Formula, Functional, Remark, W_sep (unrelaxed) [J/m^2]
Zn3Mn on amorphous HfO2, ML-DFT-r2SCAN, a learned potential made the glass, 0.9
crystalline Sc3WN4 on amorphous HfSiO4 with 2 O/nm² between them, ML-DFT-r2SCAN, a learned potential made the glass, 2.8
Be3Ta/a-Al2O3 gate stack, ML-DFT-r2SCAN, a learned potential made the glass, 2.8
Tc3Ni/a-Al2O3 gate stack, ML-DFT-r2SCAN, a learned potential made the glass, 1.9
PdTa/a-SiO2 gate stack, ML-DFT-r2SCAN, a learned potential made the glass, 0.9
OsSr/a-Al2O3 gate stack, ML-DFT-r2SCAN, a learned potential made the glass, 2.0
crystalline TaTc on amorphous Al2O3, ML-DFT-r2SCAN, a learned potential made the glass, 2.8
Hf3Be/a-Al2O3 gate stack, ML-DFT-r2SCAN, a learned potential made the glass, 3.8
ScCu on amorphous ZrO2, ML-DFT-r2SCAN, a learned potential made the glass, 4.2
crystalline Sb3Sr on amorphous ZrO2, ML-DFT-r2SCAN, a learned potential made the glass, 1.2
Mo3Lu/a-HfSiO4 gate stack, ML-DFT-r2SCAN, a learned potential made the glass, 2.3
Ta3Lu/a-SiO2 gate stack, ML-DFT-r2SCAN, a learned potential made the glass, 2.9
Al3Lu on amorphous ZrO2, ML-DFT-r2SCAN, a learned potential made the glass, 2.4
largely disordered CdCu/a-Al2O3 gate stack, ML-DFT-r2SCAN, a learned potential made the glass, 0.8
RuV/a-Al2O3 gate stack, ML-DFT-r2SCAN, a learned potential made the glass, 2.3
IrTl/a-ZrO2 gate stack, ML-DFT-r2SCAN, a learned potential made the glass, 0.3
Cu3Au/a-Al2O3 gate stack, ML-DFT-r2SCAN, a learned potential made the glass, 0.9
W3Au on amorphous SiO2, ML-DFT-r2SCAN, a learned potential made the glass, 0.7
Ba3Ir on amorphous SiO2, ML-DFT-r2SCAN, a learned potential made the glass, 2.3
Sn3Ru on amorphous HfO2, ML-DFT-r2SCAN, a learned potential made the glass, 0.4
Cd/a-SiO2 gate stack, ML-DFT-r2SCAN, a learned potential made the glass, 0.1
Sc3Rh/a-HfSiO4 gate stack, ML-DFT-r2SCAN, a learned potential made the glass, 3.0
crystalline Ti3Nb/a-ZrO2 gate stack, ML-DFT-r2SCAN, a learned potential made the glass, 4.7
"crystalline ReC/a-HfSiO4 gate stack, interfacial oxygen 7 nm⁻²", ML-DFT-r2SCAN, a learned potential made the glass, 1.2